# Neural-network predictions

crystal & method & unrelaxed work of separation [J/m²] \\
\hline
monolayer GeS on NiSi2(111) & ML-r2SCAN+rVV10 & 1.08 \\
monolayer PbI2 on Mo(110) & ML-r2SCAN+rVV10 & 2.13 \\
monolayer SnS on Tl(10-10) & ML-r2SCAN+rVV10 & 0.45 \\
Mo(111)/1L antimonene contact & ML-r2SCAN+rVV10 & 4.08 \\
NbSe$_{2}$/1L PdSe$_{2}$ contact & ML-r2SCAN+rVV10 & 0.30 \\
TiSe$_{2}$/1L PdSe$_{2}$ contact & ML-r2SCAN+rVV10 & 0.28 \\
HfSiS/1L WSSe (Se side down) contact & ML-r2SCAN+rVV10 & 0.30 \\
monolayer GaSe on Nb(110) & ML-r2SCAN+rVV10 & 3.68 \\
Au(110)/1L GeSe contact & ML-r2SCAN+rVV10 & 1.11 \\
Ru(10-11)/1L MoSi$_{2}$N$_{4}$ contact & ML-r2SCAN+rVV10 & 0.62 \\
Ir(110)/1L Bi$_{2}$Se$_{3}$ contact & ML-r2SCAN+rVV10 & 3.36 \\
monolayer SnO on Mo(100) & ML-r2SCAN+rVV10 & 2.40 \\
NiTe$_{2}$/1L MoSSe (S side down) contact & ML-r2SCAN+rVV10 & 0.30 \\
PdTe$_{2}$/1L MoSe$_{2}$ contact & ML-r2SCAN+rVV10 & 0.29 \\
Ti$_{3}$C$_{2}$Cl$_{2}$/1L InSe contact & ML-r2SCAN+rVV10 & 0.22 \\
Re(0001)/1L TiS$_{3}$ contact & ML-r2SCAN+rVV10 & 3.77 \\
Pt$_{3}$Sn(111)/1L SnS contact & ML-r2SCAN+rVV10 & 1.67 \\
monolayer ZrS3 on Co(0001) & ML-r2SCAN+rVV10 & 2.44 \\
Ru(10-11)/1L BiOBr contact & ML-r2SCAN+rVV10 & 0.65 \\
monolayer InSe on IrTe2 & ML-r2SCAN+rVV10 & 0.28 \\
Tl(0001)/1L MoS$_{2}$ contact & ML-r2SCAN+rVV10 & 0.50 \\
Bi(0001)/1L GeSe contact & ML-r2SCAN+rVV10 & 0.40 \\
monolayer PtTe2 on ZrTe2 & ML-r2SCAN+rVV10 & 0.26 \\
TiSe$_{2}$/1L phosphorene contact & ML-r2SCAN+rVV10 & 0.29 \\
Cu(100)/1L WSSe (S side down) contact & ML-r2SCAN+rVV10 & 0.96 \\
Td-WTe$_{2}$/1L GaS contact & ML-r2SCAN+rVV10 & 0.24 \\
Ta(111)/1L MoS$_{2}$ contact & ML-r2SCAN+rVV10 & 2.30 \\
Ru(11-20)/1L α-In$_{2}$Se$_{3}$ (tetrahedral In down) contact & ML-r2SCAN+rVV10 & 4.91 \\
monolayer α-In2Se3 (octahedral In down) on TiN(110) & ML-r2SCAN+rVV10 & 3.06 \\
monolayer BiOCl on ZrSiTe & ML-r2SCAN+rVV10 & 0.20 \\
PtTe$_{2}$/1L PdSe$_{2}$ contact & ML-r2SCAN+rVV10 & 0.31 \\
RuO$_{2}$(110)/1L GeS contact & ML-r2SCAN+rVV10 & 2.06 \\